Estimated by a model fitted to DFT

Compound; Symmetry; Case; Theory; Binding energy of the complex formed via N_i(-2) + Ni_i(0) → N_i–Ni_i(-2) [eV]
monoclinic ZrO2; P21/c; extra Ni atom between lattice sites and an extra N atom between lattice sites side by side; ML-predicted HSE06; 0.59